Machine-learning estimates, not calculations

Crystal	Space group	Case	Method	Remark	Result
4H-SiC	-	indium in place of one silicon atom beside cobalt substituting for silicon	ML-HSE06	shallow levels aren't counted	transition level above valence band (+1/0) 0.1 eV
polar orthorhombic HfO2	Pca21	one P atom in place of a host Hf atom with Fe on the Hf sublattice as its nearest neighbour	ML-estimated HSE06	shallow levels aren't counted	-1/-3 thermodynamic level (from VBM) 4.5 eV